A fitted model's guesses:

ML-r2SCAN with HSE06 band edges run on Pd3Pb/ZnS(110) interface (remark: this method failed a lab check) finished: n-type Schottky barrier height = 1.70 eV
ML-r2SCAN meta-GGA run on Zr3Ni8Ge (R3m) finished: Drude plasma energy ħΩ_p = 2.21 eV
ML-r2SCAN meta-GGA run on Zr2Cr5SiB4 (C2) finished: estimated band-gap energy = 0.00 eV
ML-r2SCAN+rVV10 with HSE06 band edges run on F-43m LiZnN(110) on Fd-3m Ge(111) finished: valence band step from the substrate to the film = -1.27 eV
ML-r2SCAN meta-GGA run on Ta3La electrode on a-SiO2 (remark: a learned potential made the glass) finished: unrelaxed work of adhesion = 2.12 J/m²
ML-HSE06 hybrid DFT run on TlNbSe2 (P-6m2) finished: estimated band-gap energy = 0.00 eV
ML-r2SCAN+rVV10 with HSE06 band edges run on Cmcm TlI(010) on Fd-3m Ge(111), fit 2 finished: valence band step from the substrate to the film = -1.45 eV
ML-r2SCAN with HSE06 band edges run on Ti2Pd3/Ge(100) interface (remark: this method failed a lab check) finished: n-type Schottky barrier height = 0.54 eV
ML-r2SCAN meta-GGA run on KZn2(BS3)Br2 (Pm), at 300 K finished: lattice contribution to thermal conductivity in the isotopically pure limit = 0.51 W m⁻¹ K⁻¹
ML-r2SCAN+rVV10 run on amorphous Si36W51O13 at 2.881 g/cm³ (remark: a learned potential made the glass) finished: formation energy = 0.02 eV atom⁻¹
ML-HSE06 hybrid DFT run on Pt2VSe4 (C2/m) finished: estimated band-gap energy = 0.00 eV
ML-HSE06 hybrid DFT run on C18H14Cl2CoN2 (P2/c) finished: estimated band-gap energy = 3.08 eV